# Predictions of a model fitted to DFT for known or invented materials (not simulated directly)

Q: What does ML-DFT-r2SCAN give for Na2Se2 (space group P63/mmc)?
A: The electronic permittivity is 4.75.

Q: What does ML-r²SCAN and HSE06 give for Ba2SrSn2O7 (space group P1)?
A: The electronic permittivity is 3.85.

Q: What does ML-r²SCAN and r²SCAN+rVV10 give for CsCuZnHfS4 (space group Ama2)?
A: The electronic permittivity is 4.45.

Q: What does ML-DFT-HSE06 give for Ca2TaN3 (space group C2/c)?
A: The electronic permittivity is 5.34.

Task: estimate the ML-DFT-r2SCAN result for AlVO4 (space group R3c).
Answer: electronic permittivity 3.04

Q: What does ML-r²SCAN and HSE06 give for SrGaH5 (space group Pnma)?
A: The electronic permittivity is 3.56.

Q: What does ML-DFT-r2SCAN give for RaGeSe3 (space group P-1)?
A: The electronic permittivity by r2SCAN is 5.90.

Q: What does ML-DFT-r2SCAN give for GeMo6O20 (space group P-1)?
A: The electronic permittivity is 5.13.

Q: What does ML-DFT-HSE06 give for RaGa4As2O12 (space group I4/m)?
A: The electronic permittivity is 3.58.

Task: estimate the ML-r²SCANh result for C14H9MnO7 (space group P-1).
Answer: electronic permittivity 2.95

Q: What does ML-DFT-r2SCAN give for Y2Nb2Sn2CO12 (space group P2_12_12_1)?
A: The electronic permittivity is 4.46.

Q: What does ML-r²SCANh give for ZnFe2GeN4 (space group I212121)?
A: The electronic permittivity is 7.65.

Q: What does ML-DFT-r2SCAN give for HfMgGa2Te2Se4 (space group Pm)?
A: The electronic permittivity by r2SCAN is 7.42.

Q: What does ML-DFT-HSE06 give for Co8SbAs7O24 (space group P2_13)?
A: The electronic permittivity is 3.63.

Task: estimate the ML-DFT-HSE06 result for AsSO5 (space group P-1).
Answer: electronic permittivity 3.42

Q: What does ML-DFT-HSE06 give for CaNi2(AsO4)2 (space group Pc)?
A: The electronic permittivity is 3.28.

Q: What does ML-DFT-r2SCAN give for RbK2Sc(PO4)2 (space group P-3m1)?
A: The electronic permittivity by r2SCAN is 2.75.

Task: estimate the ML-HSE06, on the structure from r²SCAN+U result for K5U5B6As4O30 (space group R-3).
Answer: electronic permittivity in HSE06 3.14

Q: What does ML-DFT-r2SCAN give for LiYZr11O23 (space group C222_1)?
A: The electronic permittivity by r2SCAN is 5.50.

Task: estimate the ML-r²SCAN and r²SCAN+rVV10 result for BaY6Sn3Pb2Se18 (space group P-62m).
Answer: electronic permittivity 7.83

Task: estimate the ML-DFT-r2SCAN result for Hf2ZrO6 (space group P4_2/mnm).
Answer: electronic permittivity by r2SCAN 4.44

Q: What does ML-DFT-HSE06 give for C19H24Cl2N2O9 (space group P1)?
A: The electronic permittivity is 2.61.

Q: What does ML-DFT-r2SCAN give for CuMg2GaSe4 (space group I-4)?
A: The electronic permittivity by r2SCAN is 6.13.

Task: estimate the ML-HSE06, on the structure from r²SCAN+rVV10 result for copper indium selenophosphate (CuInP2Se6) (space group R-3).
Answer: electronic permittivity in HSE06 7.44